Predictions of a model fitted to DFT for real and hypothetical materials.

rhombohedral diiron trioxide (R-3c), oxygen vacancy diffusion, ion charge: -2, path: the easiest by ML-r²SCAN+U on a learned potential's paths => diffusion barrier 1.30 eV
tetragonal Pb2CoSiO4 (I-42m), lead vacancy diffusion, ion charge: 1, path: the easiest by ML-HSE06 on a learned potential's paths => diffusion barrier 1.11 eV
tetragonal Ba2Ca2OS2F2 (I4/mmm), barium vacancy diffusion, ion charge: 2, path: the easiest by ML-r²SCAN on a learned potential's paths => diffusion barrier 1.42 eV
Cs3NaMo2O8 (P-3m1), Na migration by the vacancy mechanism, charge: 3, path: the easiest by ML-HSE06 on a learned potential's paths => diffusion barrier 1.01 eV
triclinic Zn3TeMo3O14 (P1), zinc vacancy diffusion, ion charge: 2, path: the easiest by ML-r²SCAN on a learned potential's paths => diffusion barrier 1.17 eV
Sr5(BO3)3F (Cm), Sr migration by the vacancy mechanism, charge: 2, path: the easiest by ML-HSE06 on a learned potential's paths => diffusion barrier 0.94 eV
monoclinic CdTe3 (Cc), interstitial tellurium (Te(i)) diffusion, path: the easiest by ML-HSE06 on a learned potential's paths => diffusion barrier 0.24 eV
orthorhombic HfMo2O5 (Cmcm), oxygen vacancy diffusion, ion charge: -2, path: the easiest by ML-r²SCAN on a learned potential's paths => diffusion barrier 0.99 eV
Y3Ni4Ge4 (Immm), Ge migration by the vacancy mechanism, path: the easiest by ML-r²SCAN on a learned potential's paths => diffusion barrier 1.51 eV
cubic La3InN (Pm-3m), nitrogen vacancy diffusion, path: the easiest by ML-r²SCAN on a learned potential's paths => diffusion barrier 2.73 eV
rhombohedral Li4TaV3O12 (R3), lithium vacancy diffusion, ion charge: 1, path: the easiest by ML-HSE06 on a learned potential's paths => diffusion barrier 0.97 eV
cubic dysprosium monosulfide (Fm-3m), interstitial sulfur (S(i)) diffusion, path: the easiest by ML-r²SCAN on a learned potential's paths => diffusion barrier 0.54 eV
La5CuSe3 (P63/mcm), La migration by the interstitial mechanism, path: the easiest by ML-r²SCAN+rVV10 on a learned potential's paths => diffusion barrier 0.54 eV
orthorhombic BaSm2O4 (Pnma), interstitial barium (Ba(i)) diffusion, ion charge: 2, path: the easiest by ML-HSE06 on a learned potential's paths => diffusion barrier 0.94 eV
orthorhombic dibismuth triselenide (Pnma), bismuth vacancy diffusion, ion charge: 3, path: the easiest by ML-r²SCAN+rVV10 on a learned potential's paths => diffusion barrier 1.11 eV
rhombohedral Y2MnCuB2 (R-3), boron vacancy diffusion, path: the easiest by ML-r²SCAN on a learned potential's paths => diffusion barrier 2.29 eV
V4Zn5 (I4/mmm), Zn migration by the interstitial mechanism, path: the easiest by ML-r²SCAN on a learned potential's paths => diffusion barrier 0.02 eV
tetragonal LiAgS2 (I-42d), lithium vacancy diffusion, ion charge: 1, path: the easiest by ML-HSE06 on a learned potential's paths => diffusion barrier 0.41 eV
trigonal W2SiS6 (P-3m1), interstitial tungsten (W(i)) diffusion, ion charge: 2, path: the easiest by ML-HSE06 on a learned potential's paths => diffusion barrier 1.10 eV
La2ScBiO6 (P-1), O migration by the vacancy mechanism, charge: -2, path: the easiest by ML-HSE06 on a learned potential's paths => diffusion barrier 0.66 eV
tetragonal MgZn4Se5 (I-4m2), zinc vacancy diffusion, ion charge: 2, path: the easiest by ML-HSE06 on a learned potential's paths => diffusion barrier 1.13 eV
hexagonal CaRhO3 (P6_3/mmc), interstitial calcium (Ca(i)) diffusion, ion charge: 2, path: the easiest by ML-r²SCAN+U on a learned potential's paths => diffusion barrier 0.83 eV
hexagonal La5Zr2Cd2Si4N (P6_3/mmc), lanthanum vacancy diffusion, path: the easiest by ML-r²SCAN on a learned potential's paths => diffusion barrier 1.33 eV
tetragonal Ag7NbS6 (I-4), sulfur vacancy diffusion, ion charge: -2, path: the easiest by ML-HSE06 on a learned potential's paths => diffusion barrier 0.67 eV